Surrogate-model predictions

Q: What does surrogate DFT-HSE06 give for Nb on Hf's site next to Se on O's site in monoclinic HfO2 in P21/c?
A: The binding energy of the complex for (Nb_Hf-Se_O)^• from Nb_Hf^• + Se_O^× (positive means attraction) is 0.34 eV.

Task: estimate the ML-predicted DFT-HSE06 result for interstitial Cu next to interstitial Li in diamond cubic Si in Fd-3m (remark: shallow levels aren't counted).
Answer: (+1/0) charge transition level above the VBM 0.93 eV

Q: What does surrogate DFT-HSE06 give for a vacancy–Sr defect pair (V_Zn–Sr_Zn) in IGZO in P2/m (an ordered alloy)?
A: The binding energy of the complex for (Sr_Zn-V_Zn)^• from Sr_Zn^× + V_Zn^• (positive means attraction) is 0.78 eV.

Q: What does ML-DFT-HSE06 give for a Li–Te defect pair (Li_i–Te_Si) in 4H-silicon carbide?
A: The binding energy of the complex for (Te_Si-Li_i)^× from Te_Si^× + Li_i^• + e⁻ (positive means attraction) is 0.98 eV.

Task: estimate the ML-DFT-HSE06 result for a Cr–La defect pair (Cr_i–La_Zr) in monoclinic zirconia in P2_1/c.
Answer: binding energy of the complex for (La_Zr-Cr_i)^•• from La_Zr′ + Cr_i^••• (positive means attraction) 0.88 eV

Q: What does ML-DFT-HSE06 give for Mo on B's site next to interstitial Cl in h-BN in P63/mmc (remark: shallow levels aren't counted)?
A: The (+1/0) charge transition level above the VBM is 2.58 eV.

Task: estimate the surrogate DFT-HSE06 result for a vacancy–W defect pair (V_O–W_In) in bixbyite indium oxide.
Answer: binding energy of the complex for neutral pair from neutral constituents (positive means attraction) 0.15 eV

Q: What does surrogate DFT-HSE06 give for a Sn–N defect pair (Sn_Ga–N_O) in beta-gallium oxide?
A: The binding energy of the complex for neutral pair from neutral constituents (positive means attraction) is 2.48 eV.

Task: estimate the ML-estimated DFT-HSE06 result for a Cu–Y defect pair (Cu_i–Y_Si) in α-quartz silica in P3_221 (remark: shallow levels aren't counted).
Answer: (+2/+1) charge transition level above the VBM 0.36 eV

Task: estimate the ML-estimated DFT-HSE06 result for C on Ga's site next to interstitial Li in zinc-blende GaAs in F-43m.
Answer: binding energy of the complex for (C_Ga-Li_i)^•• from C_Ga^• + Li_i^• (positive means attraction) -0.2 eV

Q: What does surrogate DFT-HSE06 give for P on N's site next to Zr on Al's site in wurtzite AlN in P63mc (remark: shallow levels aren't counted)?
A: The (+1/0) charge transition level above the VBM is 4.34 eV.

Task: estimate the ML-estimated DFT-HSE06 result for a Ti–C defect pair (Ti_Sn–C_O) in rutile tin dioxide in P4_2/mnm.
Answer: binding energy of the complex for Fermi energy at the valence band edge (positive means attraction) 0.81 eV

Task: estimate the estimated DFT-HSE06 result for a Mn–Si defect pair (Mn_i–Si_Al) in rhombohedral perovskite lanthanum aluminate (remark: shallow levels aren't counted).
Answer: (+4/+3) charge transition level above the VBM 1.66 eV

Q: What does ML-estimated DFT-HSE06 give for a Mg–K defect pair (Mg_Ga–K_Ga) in wurtzite gallium nitride in P6_3mc (remark: shallow levels aren't counted)?
A: The (−1/−2) charge transition level above the VBM is 1.57 eV.

Q: What does surrogate DFT-HSE06 give for an Y–Ta defect pair (Y_Be–Ta_Be) in wurtzite beryllium oxide (remark: shallow levels aren't counted)?
A: The (+1/0) charge transition level above the VBM is 6.69 eV.

Task: estimate the ML-predicted DFT-HSE06 result for C on Ga's site next to a vacancy of Sb in zinc-blende GaSb in F-43m.
Answer: binding energy of the complex for (C_Ga-V_Sb)^× from C_Ga^• + V_Sb′ (positive means attraction) 0.94 eV

Q: What does ML-DFT-r2SCAN give for Ru migration by the interstitial mechanism in Al2O3 in R-3c (corundum, charge +3)?
A: The migration barrier is 4.01 eV.

Task: estimate the surrogate DFT-HSE06 result for Bi on C's site next to interstitial K in C in Fd-3m (remark: shallow levels aren't counted).
Answer: (+2/+1) charge transition level above the VBM 2.22 eV

Q: What does ML-DFT-HSE06 give for Ba on Zr's site next to K on Hf's site in HfZrO4 in Pc (an ordered alloy) (remark: shallow levels aren't counted)?
A: The (+1/−1) charge transition level above the VBM is 1.07 eV.

Q: What does ML-estimated DFT-HSE06 give for a Mg–As defect pair (Mg_Sc–As_Sc) in bixbyite scandium oxide?
A: The binding energy of the complex for (As_Sc-Mg_Sc)′′′ from As_Sc′′ + Mg_Sc′ (positive means attraction) is -0.23 eV.